# Approximate values from a learned model for real and hypothetical materials (not calculations)

ML-r2SCAN meta-GGA gives CuMg3Tb2(103) (space group P4/mmm) a work function of 3.55 eV. ML-r2SCAN meta-GGA gives CSn3 (space group P6_322) a formation energy of 0.21 eV per atom. ML-r2SCAN meta-GGA predicts that InSn3Sr3 (space group C2/m) has a shear modulus of 20.5 GPa. ML-r2SCAN meta-GGA gives In4Sn3(411) (space group Imm2) a surface energy of 0.41 J/m². ML-r2SCAN with HSE06 band edges gives PtTe on Si(001), with segregated N (remark: this method failed a lab check) an electron barrier of 0.65 eV. ML-r2SCAN+rVV10 with HSE06 band edges gives N on Te's site in Al2Te5 (space group C2/m) (remark: further charges may be stable) a transition level above valence band (0/-1) of 0.05 eV. ML-r2SCAN meta-GGA predicts that CuK3Si3Sn (space group Pmn2_1) has a mean electron effective mass of 0.60 electron masses. ML-r2SCAN meta-GGA gives B2HO5V (space group P3_1) (at 300 K) an isotopically pure lattice thermal conductivity of 9.1 W/(m K). ML-r2SCAN meta-GGA gives BaMgZnSi2 (space group I-4m2) a formation energy of -0.37 eV per atom. ML-r2SCAN+rVV10 gives Ac2At2Pb(10-17) (space group R-3m) an ionization potential of 3.92 eV. ML-r2SCAN meta-GGA predicts that CuGa3Sn2(12-32) (space group R-3m) has a work function of 4.26 eV. ML-r2SCAN+rVV10 predicts that the (001) surface of CuHfO3 (space group Pmma) (from the bulk band edges) has an ionization potential of 6.46 eV. ML-r2SCAN meta-GGA predicts that a neutral S vacancy in Y3Ag3SnSe4S4 (space group P-1) (S-rich) has a formation energy of 1.85 eV. ML-r2SCAN meta-GGA gives the (11-20) surface of Al2Hf5Au3 (space group P6/mmm) a work function of 4.12 eV. ML-r2SCAN meta-GGA gives amorphous Y0.79Co0.16W0.05 (remark: a learned potential made the glass) a density of 5.22 g/cm³. ML-r2SCAN meta-GGA predicts that Mn2Pd5V (space group Pbam) has a plasma frequency of 3.46 eV. ML-r2SCAN with HSE06 band edges gives the interface between HfSi and diamond(110) (remark: this method failed a lab check) an electron barrier of 4.31 eV. ML-r2SCAN meta-GGA gives Co2CuY2 (space group Immm) a predicted band gap of 0.00 eV. ML-r2SCAN meta-GGA predicts that the interface between Ni3Sn4 and InAlAs2(001) has an interface energy of 0.87 J/m². ML-r2SCAN+rVV10 predicts that HfTi3Sb4Te2 (space group Cm) has a formation energy of -0.62 eV per atom. ML-r2SCAN meta-GGA gives the amorphous SiO2/HfO2 interface modified by an oxide layer of 75 at.% Mo and 25 at.% Ce on a cation basis (remark: a learned potential made the glass; this method failed a lab check; the HfO2 is largely crystalline) a threshold shift of -0.395 V. ML-r2SCAN+rVV10 with HSE06 band edges gives ZnGeP2(110) (I-42d) on a Si3N4(10-10) (P6_3/m) substrate, fit 2 a valence offset (film less substrate) of 1.37 eV. ML-HSE06 + SOC predicts that the interface of In0.75Al0.25As0.3125P0.125Sb0.5625 with In0.125Al0.8125Ga0.0625Sb grown on AlAs0.625Sb0.375(001) (remark: this method failed a lab check) has a hole barrier from the first layer into the second of -0.03 eV. ML-r2SCAN meta-GGA predicts that B2Be2O5(0001) (space group P6_522) has a surface energy of 0.79 J/m².